tetragonal Zr-Zn-In compound Zr2ZnIn [#123] / ML-r2SCAN / D_calc 7.48 g cm⁻³
CuMg30CoS32 [P4/mmm] / ML-r²SCAN+U / D_calc 2.81 g cm⁻³
triclinic dysprosium hafnium nitride (DyHf3N2) [#2] / ML-r2SCAN / D_calc 12.2 g cm⁻³
Na4TmOS6 [Pmn21] / ML-r2SCAN / D_calc 3.16 g cm⁻³